Machine-learning estimates, not calculations

trigonal BaMg<sub>2</sub>As<sub>2</sub>(10-11)/hexagonal InN(10-10)
functional: ML-predicted r2SCAN+rVV10
ideal work of separation: 1.17 J m-2

tetragonal MgSiAs<sub>2</sub>(110)/tetragonal AgGaS<sub>2</sub>(110)
functional: ML-predicted r2SCAN+rVV10
ideal work of separation: 1.35 J m-2

monoclinic ZrTe<sub>3</sub>(001)/hexagonal ZrB<sub>2</sub>(11-20)
functional: ML-predicted r2SCAN+rVV10
ideal work of separation: 1.23 J m-2

Fm-3m Ni(111) on Pm-3m HoTl(111)
functional: ML-predicted r2SCAN+rVV10
ideal work of separation: 2.93 J m-2

tetragonal Pd<sub>4</sub>S(001)/orthorhombic P<sub>2</sub>O<sub>5</sub>(100)
functional: ML-predicted r2SCAN+rVV10
remark: this method failed a lab check: work of separation
ideal work of separation: 0.51 J m-2

fcc Cu(111)/cubic Cs<sub>2</sub>GeF<sub>6</sub>(111)
functional: ML-predicted r2SCAN+rVV10
remark: this method failed a lab check: work of separation
ideal work of separation: 0.22 J m-2

B1 MgO(100)/orthorhombic GeS(100)
functional: ML-predicted r2SCAN+rVV10
ideal work of separation: 0.39 J m-2

Fd-3m HfMo2(111) on P63/mmc Mg(0001)
functional: ML-predicted r2SCAN+rVV10
ideal work of separation: 3.38 J m-2

cubic BaMoO<sub>3</sub>(111)/NaCl-type InTe(111)
functional: ML-predicted r2SCAN+rVV10
ideal work of separation: 1.7 J m-2

cubic CsPbBr<sub>3</sub>(110)/orthorhombic LaYO<sub>3</sub>(100)
functional: ML-predicted r2SCAN+rVV10
ideal work of separation: 0.67 J m-2

A15 Nb<sub>3</sub>Te(111)/hexagonal SrAgP(0001)
functional: ML-predicted r2SCAN+rVV10
remark: this method failed a lab check: work of separation
ideal work of separation: 2.51 J m-2

β-Co(100)/orthorhombic ZnSb(100)
functional: ML-predicted r2SCAN+rVV10
remark: this method failed a lab check: work of separation
ideal work of separation: 2.55 J m-2

hexagonal Pd<sub>2</sub>Ge(11-21)/cubic CdSe(110)
functional: ML-predicted r2SCAN+rVV10
remark: this method failed a lab check: work of separation
ideal work of separation: 0.93 J m-2

tetragonal AlGaAs<sub>2</sub>(112) [zincblende (110)]/tetragonal Pb<sub>2</sub>ZrTiO<sub>6</sub>(100) [perovskite (110)]
functional: ML-predicted r2SCAN+rVV10
ideal work of separation: 1.61 J m-2

tetragonal TiAl(001)/trigonal Ta<sub>2</sub>C(01-11)
functional: ML-predicted r2SCAN+rVV10
ideal work of separation: 4.29 J m-2

P4/mmm CuAu(101) on Cmcm Nb2B3(111)
functional: ML-predicted r2SCAN+rVV10
ideal work of separation: 2.81 J m-2

L12 ThRh<sub>3</sub>(110)/orthorhombic Sb<sub>2</sub>Se<sub>3</sub>(100)
functional: ML-predicted r2SCAN+rVV10
remark: this method failed a lab check: work of separation
ideal work of separation: 2.46 J m-2

orthorhombic YGe<sub>3</sub>(010)/orthorhombic Bi<sub>2</sub>GeO<sub>5</sub>(100)
functional: ML-predicted r2SCAN+rVV10
remark: this method failed a lab check: work of separation
ideal work of separation: 3.16 J m-2

Al(111) on MoO3(100) (molybdite structure)
functional: ML-predicted r2SCAN+rVV10
remark: this method failed a lab check: a work of adhesion's change between two substrates
ideal work of separation: 2.31 J m-2

cubic ScNiSb(110)/monoclinic PbTi<sub>3</sub>O<sub>7</sub>(100)
functional: ML-predicted r2SCAN+rVV10
ideal work of separation: 1.36 J m-2

F-43m CuCl(110) on F-43m BAs(110)
functional: ML-predicted r2SCAN+rVV10
ideal work of separation: 0.73 J m-2

Pm-3m SmRh(110) on Pm-3m TaIr3(110)
functional: ML-predicted r2SCAN+rVV10
ideal work of separation: 4.15 J m-2

hexagonal Tm(0001)/bct In(001)
functional: ML-predicted r2SCAN+rVV10
ideal work of separation: 2.41 J m-2

tetragonal MoSi<sub>2</sub>(001)/rhombohedral IrF<sub>3</sub>(10-11)
functional: ML-predicted r2SCAN+rVV10
remark: this method failed a lab check: work of separation
ideal work of separation: 3.12 J m-2

P63/mmc Ti3SiC2(0001) on P63/mmc CaIn2P2(0001)
functional: ML-predicted r2SCAN+rVV10
remark: this method failed a lab check: work of separation
ideal work of separation: 2.87 J m-2

Fm-3m Th(111) on Fd-3m LiGa(110)
functional: ML-predicted r2SCAN+rVV10
ideal work of separation: 1.79 J m-2

cubic BaMoO<sub>3</sub>(100)/tetragonal ZnGa<sub>2</sub>Te<sub>4</sub>(001)
functional: ML-predicted r2SCAN+rVV10
remark: this method failed a lab check: work of separation
ideal work of separation: 1.26 J m-2

interface between CuZn(110) and rock salt-type VC(110)
functional: ML-predicted r2SCAN+rVV10
remark: this method has passed no lab check, and failed one on pairs that react
ideal work of separation: 3.38 J m-2

marcasite-type NiSb<sub>2</sub>(010)/B1 LiH(100)
functional: ML-predicted r2SCAN+rVV10
remark: this method failed a lab check: work of separation
ideal work of separation: 0.39 J m-2

tetragonal Ca<sub>4</sub>As<sub>2</sub>O(001)/rhombohedral BaSiF<sub>6</sub>(10-10)
functional: ML-predicted r2SCAN+rVV10
ideal work of separation: 0.34 J m-2

cubic AuZn(111)/cubic FeNi<sub>3</sub>(111)
functional: ML-predicted r2SCAN+rVV10
ideal work of separation: 3.12 J m-2

Cmcm Y3Ge4(001) on R-3c LaCuO3(10-14)
functional: ML-predicted r2SCAN+rVV10
ideal work of separation: 3.37 J m-2